Estimates for ideal, clean interfaces

cubic LaSn₃(100) grown on cubic MgTe₂(100) by estimated r²SCAN+rVV10 (remark: this method failed a lab check: work of separation) -> interfacial work of separation 1.2 J/m^2
cubic RbBr(110) grown on rhombohedral ZnSnF₆(01-12) by estimated r²SCAN+rVV10 -> interfacial work of separation 0.3 J/m^2
F-43m ZnS(110) on I4/mmm Sr2ZnN2(001) by estimated r²SCAN+rVV10 -> interfacial work of separation 0.5 J/m^2
Pm-3m HoRh(111) on Pm-3m RuAl(110) by estimated r²SCAN+rVV10 -> interfacial work of separation 3.5 J/m^2